Estimated by a model fitted to DFT

Within surrogate hybrid DFT (HSE06), F on O's site next to Nb on Hf's site in monoclinic HfO2 [P21/c] is found to have a binding energy (positive if they attract) (between neutral defects) of 1.45 eV.